monolayer MoS2/amorphous Al0.8Sr0.2O1.4 interface; ML-r2SCAN with hybrid band edges (remark: a learned potential made the glass; this method failed a lab check); conduction band discontinuity (Al0.8Sr0.2O1.4 relative to MoS2) 2.99 eV
GaAs/amorphous B2Ba2O5 interface; ML-r2SCAN with hybrid band edges (remark: a learned potential made the glass; this method failed a lab check); conduction band discontinuity (B2Ba2O5 relative to GaAs) 2.07 eV
SiGe/amorphous Si3N4 interface; ML-r2SCAN with hybrid band edges (remark: a learned potential made the glass; this method failed a lab check); conduction band discontinuity (Si3N4 relative to SiGe) 1.95 eV
amorphous Si0.9Y0.1O1.95 on Ge7Sn; ML-r2SCAN with hybrid band edges (remark: a learned potential made the glass; this method failed a lab check); conduction band discontinuity (Si0.9Y0.1O1.95 relative to Ge7Sn) 4.45 eV
amorphous Al0.7Si0.3N1.1 on monolayer WS2; ML-r2SCAN with hybrid band edges (remark: a learned potential made the glass; this method failed a lab check); conduction band discontinuity (Al0.7Si0.3N1.1 relative to WS2) 1.22 eV
amorphous In0.9Ta0.1O1.6 on 4H-SiC; ML-r2SCAN with hybrid band edges (remark: a learned potential made the glass; this method failed a lab check); conduction band discontinuity (In0.9Ta0.1O1.6 relative to 4H-SiC) -1.85 eV
amorphous P0.9Y0.1O2.4 on Ga2AsP; ML-r2SCAN with hybrid band edges (remark: a learned potential made the glass; this method failed a lab check); conduction band discontinuity (P0.9Y0.1O2.4 relative to Ga2AsP) 3.81 eV
amorphous Tm0.9La0.1O1.5 on GaN; ML-r2SCAN with hybrid band edges (remark: a learned potential made the glass; this method failed a lab check; 4f levels left out); conduction band discontinuity (Tm0.9La0.1O1.5 relative to GaN) 1.44 eV
Si/amorphous Hf0.9Sc0.1O1.67N0.19 interface; ML-r2SCAN with hybrid band edges (remark: a learned potential made the glass; this method failed a lab check); conduction band discontinuity (Hf0.9Sc0.1O1.67N0.19 relative to Si) 1.35 eV
amorphous Lu0.9Nd0.1O1.29N0.14 on InAlAs2; ML-r2SCAN with hybrid band edges (remark: a learned potential made the glass; this method failed a lab check; 4f levels left out); conduction band discontinuity (Lu0.9Nd0.1O1.29N0.14 relative to InAlAs2) 1.57 eV
4H-SiC/amorphous MgO0.61P0.26 interface; ML-r2SCAN with hybrid band edges (remark: a learned potential made the glass; this method failed a lab check); conduction band discontinuity (Mg1O0.61P0.26 relative to 4H-SiC) -0.65 eV
monolayer MoSe2/amorphous Hf2As2O9 interface; ML-r2SCAN with hybrid band edges (remark: a learned potential made the glass; this method failed a lab check); conduction band discontinuity (Hf2As2O9 relative to MoSe2) 1.09 eV